# Predictions of a model fitted to DFT

* Rh3IrZnSi3 [R3], (10-11) surface: ML-r2SCAN surface energy 1.65 J/m^2
* NiIn2O5 [Pnma]: ML-r2SCAN+U compression modulus 180 GPa
* MgSn(CO3)2 [R-3]: ML-HSE06 estimated energy band gap 4.91 eV
* Li2Mn(CO3)(PO4) [P21/m]: ML-r2SCAN+U electron effective mass m* 2.00 m₀
* Al8Ge2Sb6Te4Pb3S4 [I-42m]: ML-r2SCAN and r2SCAN+rVV10 static dielectric constant 15.9
* ScSbSe3 [Pnma], (001) surface: ML-RPBE CO adsorption energy using the revised PBE functional of Hammer, Hansen and Nørskov -0.04 eV
* Cs4CdI4Cl6 [R-3m]: ML-r2SCAN+rVV10 effective hole mass 3.3 m₀
* WAu4 [I4/m], (100) surface: ML-r2SCAN work function Φ 4.91 eV
* a-Lu56Ga44 (at.%): ML-r2SCAN (remark: a learned potential made the glass; the modulus is about 15% above a fully relaxed glass's) Young modulus 73 GPa
* I4/mmm In(101) on Pnma MoO3(100): ML-r2SCAN+rVV10 with HSE06 band edges (remark: this method failed a lab check) Φ_Bn 0.28 eV
* Cu8In7VSe8S8 [C2]: ML-HSEsol estimated energy band gap 1.11 eV
* Hg3Al3Si2SbO14 [P321], substitutional manganese on the antimony site: ML-HSE06 (remark: further charges may be stable) E(-/0) - E_VBM 0.73 eV